Surrogate-model predictions

polar orthorhombic HfO2, one Sc atom in place of a host Hf atom immediately neighbouring the Si_Hf substitutional defect by estimated HSE06 => neutral complex dissociation energy 0.62 eV